| Crystal | Theory | Interface spacing [angstrom] |
|---|---|---|
| Mo (110) coating on orthorhombic perovskite-structured LaInO3 (001) | ML-r²SCAN+rVV10 | 1.29 |